orthorhombic Ce₂LiN₃ (Immm); ML-DFT (r2SCAN); electron effective mass m* 8.9 mₑ
Ca2BiI (C2/c); ML-r²SCAN+rVV10; electron effective mass m* 0.44 mₑ
orthorhombic CdZnS₄C₄N₄ (Fmmm); ML-DFT (r2SCAN); electron effective mass m* 1.87 mₑ
Ac3HfV2N5O4 (P-3m1); ML-DFT (r2SCAN); electron effective mass m* 0.80 mₑ
monoclinic CaSiO₄F (C2/m); ML-DFT (r2SCAN); electron effective mass m* 5.2 mₑ
Lu7InTa8O32 (C2); ML-DFT (r2SCAN); electron effective mass m* 3.7 mₑ
triclinic C₁₁H₁₂O₆ (P-1); ML-r²SCAN+rVV10; electron effective mass m* 7.6 mₑ
C5H11KO8S (P21); ML-r²SCAN+rVV10; electron effective mass m* 5.8 mₑ
monoclinic Ag₂BaGeTeSe₃ (P2₁); ML-r²SCAN+rVV10; electron effective mass m* 0.33 mₑ
monoclinic CdZnTiO₄ (C2/c); ML-r²SCAN+U; electron effective mass m* 0.58 mₑ
MgZnGa2Al2Te2Se6 (P2); ML-r²SCAN+rVV10; electron effective mass m* 0.236 mₑ
monoclinic TaRbB₂O₆ (P2); ML-DFT (r2SCAN); electron effective mass m* 1.21 mₑ
monoclinic Al₂Si₂O₉H₄ (Cc); ML-r²SCAN+rVV10; electron effective mass m* 0.51 mₑ
orthorhombic MgSi₄O₉ (Aem2); ML-HSE06 with spin-orbit coupling where it matters, over all directions; electron effective mass m* 0.54 mₑ
triclinic VNiSrF₆ (P-1); ML-r²SCAN+U; electron effective mass m* 17.4 mₑ
monoclinic Cd₃SbI₂Br (Pm); ML-HSE06 with spin-orbit coupling where it matters; electron effective mass m* 0.194 mₑ
triclinic Cr₂₅O₃₈ (P1); ML-DFT (r2SCAN); electron effective mass m* 13.8 mₑ
trigonal Y₂Sr₆O₉ (P-3m1); ML-DFT (r2SCAN); electron effective mass m* 0.69 mₑ
orthorhombic AgS₃O₆F₈ (Cmcm); ML-r²SCAN+rVV10; electron effective mass m* 11.4 mₑ
LiAs2AgO4 (P-3m1); ML-r²SCAN+rVV10; electron effective mass m* 0.72 mₑ
trigonal AcNa₃Sb₂O₆ (P-3m1); ML-DFT (r2SCAN); electron effective mass m* 0.93 mₑ
SrTi6O11 (Cc); ML-r²SCAN+U; electron effective mass m* 5.5 mₑ
monoclinic Mo₃V₂K₃O₂F₉ (P2₁); ML-r²SCAN+rVV10; electron effective mass m* 2.48 mₑ
FeBi2S4 (Pnma); ML-DFT (r2SCAN); electron effective mass m* 0.97 mₑ